crystal; symmetry; case; functional; remark; result
triclinic Ag3Cu3P2S8; P1; fluorine at an interstitial site; an ML model of the study of a defect (r2SCAN, against HSE06's band edges); further charges may be stable; defect formation energy at mid-gap under the most favorable growth conditions 0.86 eV
SrCaP2; P-62m; Ge on P's site, in the growth that favours it most; ML-r2SCAN+rVV10 with HSE06 band edges; further charges may be stable; formation energy for E_F in the middle of the band gap 1.36 eV
monoclinic Cu2CdGeTe2Se2; C2; tin on the germanium site, optimal growth conditions for forming the defect; ML-r2SCAN+rVV10 with HSE06 band edges; further charges may be stable; formation energy for E_F in the middle of the band gap 0.27 eV
trigonal CsTa3O6(SeO3)2; P-3m1; molybdenum on the tantalum site, optimal growth conditions for forming the defect; ML-r2SCAN with HSE06 band edges; further charges may be stable; formation energy for E_F in the middle of the band gap -0.50 eV
BiNbO4; P3121; Li on Bi's site; an ML model of the study of a defect (r2SCAN, against HSE06's band edges); further charges may be stable; defect formation energy at mid-gap under the most favorable growth conditions 1.42 eV
orthorhombic FeAs4; C222_1; carbon on the arsenic site, optimal growth conditions for forming the defect; ML-r2SCAN with HSE06 band edges; further charges may be stable; formation energy for E_F in the middle of the band gap 3.02 eV
BaGa2Ge2O8; P21/c; In on Ge's site, in the growth that favours it most; ML-r2SCAN with HSE06 band edges; further charges may be stable; formation energy for E_F in the middle of the band gap 1.97 eV
monoclinic MgWO4; P2/c; antisite magnesium on the tungsten sublattice, optimal growth conditions for forming the defect; ML-r2SCAN with HSE06 band edges; further charges may be stable; formation energy for E_F in the middle of the band gap 5.08 eV
rhombohedral GaAlSbAs; R3m; gold at an interstitial site; an ML model of the study of a defect (r2SCAN, against HSE06's band edges); further charges may be stable; defect formation energy at mid-gap under the most favorable growth conditions 1.40 eV
AgCd2InS4; I-42m; Tm on Cd's site, in the growth that favours it most; ML-r2SCAN+rVV10 with HSE06 band edges; further charges may be stable; formation energy for E_F in the middle of the band gap 0.97 eV
TiS2; R-3m; Cu on Ti's site, in the growth that favours it most; ML-r2SCAN+rVV10 with HSE06 band edges; further charges may be stable; formation energy for E_F in the middle of the band gap 1.43 eV
hexagonal Ge2Te2S7; P6_322; manganese on the sulfur site; an ML model of the study of a defect (r2SCAN+rVV10, against HSE06's band edges); further charges may be stable; defect formation energy at mid-gap under the most favorable growth conditions 1.85 eV
cubic Rb3OI; Pm-3m; copper at an interstitial site; an ML model of the study of a defect (r2SCAN, against HSE06's band edges); further charges may be stable; defect formation energy at mid-gap under the most favorable growth conditions 1.57 eV
Ag2ZnSiS4; Pmn21; Zn on Ag's site, in the growth that favours it most; ML-r2SCAN with HSE06 band edges; further charges may be stable; formation energy for E_F in the middle of the band gap 0.81 eV
trigonal TiSiO4; P3_121; aluminum on the silicon site, optimal growth conditions for forming the defect; ML-r2SCAN with HSE06 band edges; further charges may be stable; formation energy for E_F in the middle of the band gap 0.94 eV
ZrO2; Pbca; F on O's site, in the growth that favours it most; ML-r2SCAN with HSE06 band edges; further charges may be stable; formation energy for E_F in the middle of the band gap -1.68 eV